README: all listed values are machine-learned estimates of what the stated method would give and should not be cited as calculations or measurements. Some random noise has been added.

The value we adopt for the estimated DFT-HSE06 neutral-pair binding energy (positive when the pair is more stable than its separate neutral parts) of the gold-on-Mo substitution immediately neighbouring the aluminum adatom in 1L molybdenum disulfide is 3.62 eV.
Density functional theory with estimated DFT-HSE06 puts the binding energy E_b (energy released on pairing) for neutral pair from neutral constituents for W on Ga's site next to interstitial Li in β-Ga2O3 (C2/m) at about -0.1 eV.
Estimated DFT-HSE06 binding energy (positive if they attract) (between neutral defects) for Se_{O}–Ru_{i} in cubic Sc2O3 (Ia-3): 0.43 eV.
The estimated DFT-HSE06 number for the binding energy (positive if they attract) (between neutral defects) of a complex of a Cd atom occupying a Sn lattice site and a Pt interstitial (Cd_Sn–Pt_i) in tetragonal SnO is 0.7 eV.
For Zn on Ga's site next to interstitial Ru in zinc-blende GaP (F-43m), the estimated DFT-HSE06 binding energy (neutral defects, isolated defects minus complex) is about 2.3 eV.
